Properties predicted by machine learning for possibly hypothetical materials (not first-principles results)

Within ML-r2SCAN+U, La2Mg36O39 (space group P-4m2) (at 300 K) is found to have a phonon thermal conductivity of the isotopically pure crystal of 13.6 W/(m K).